A Ge$_\text{Y}$ center in yttrium tungsten oxide (Y$_{2}$W$_{3}$O$_{12}$) (space group #32) was studied in ML-r2SCAN with HSE06 band edges (remark: further charges may be stable), where its (+/0) defect level above the top of the valence band equals 3.10 eV.
Interstitial Hf in HfZrZn6Hg4O14 (space group P2/c) was studied in ML-DD-RSH-CAM (remark: further charges may be stable), where its (+/0) defect level above the top of the valence band equals 3.39 eV.
Within ML-DFT-HSE06, Al on Sr's site in SrCaZnP2 (space group Cmc21) (remark: further charges may be stable) is found to have a (+/0) defect level above the top of the valence band of 1.02 eV.
Within ML-r2SCAN with HSE06 band edges, a Mn$_\text{Sc}$ center in scandium vanadium oxide (ScVO$_{4}$) (space group #141) (remark: further charges may be stable) is found to have a (+/0) defect level above the top of the valence band of 1.36 eV.
A H$_\text{i}$ center in yttrium tungsten oxide (Y$_{2}$WO$_{6}$) (space group #19) was studied in ML-DD-RSH-CAM (remark: further charges may be stable), where its (+/0) defect level above the top of the valence band equals 4.72 eV.
An O$_\text{i}$ center in Rb$_{2}$Bi$_{2}$(SeO$_{3}$)$_{3}$F$_{2}$ (space group #8) was studied in ML-DFT-HSE06 (remark: further charges may be stable), where its (+/0) defect level above the top of the valence band equals 0.80 eV.
Within ML-DFT-HSE06, Mo on Tl's site in TlNb3O8 (space group Pmmn) (remark: further charges may be stable) is found to have a (+/0) defect level above the top of the valence band of 3.00 eV.
Within ML-r2SCAN with HSE06 band edges, a Pd$_\text{Sr}$ center in tetragonal double perovskite Sr$_{2}$GaSbO$_{6}$ (remark: further charges may be stable) is found to have a (+/0) defect level above the top of the valence band of 1.07 eV.
A H$_\text{i}$ center in Nb$_{2}$SiTe$_{4}$ (space group #14) was studied in ML-DFT-HSE06 (remark: further charges may be stable), where its (+/0) defect level above the top of the valence band equals 0.16 eV.
F on Se's site in ScAsSe3 (space group R3m) was studied in ML-r2SCAN+rVV10 with HSE06 band edges (remark: further charges may be stable), where its (+/0) defect level above the top of the valence band equals 1.00 eV.
Within ML-r2SCAN with HSE06 band edges, a P$_\text{Ga}$ center in gallium nitride (GaN) (space group #186) (remark: further charges may be stable) is found to have a (+/0) defect level above the top of the valence band of 2.75 eV.
Within ML-DFT-HSE06, a Li$_\text{Ca}$ center in CaYCuTeSe$_{2}$ (space group #63) (remark: further charges may be stable) is found to have a (+/0) defect level above the top of the valence band of 0.01 eV.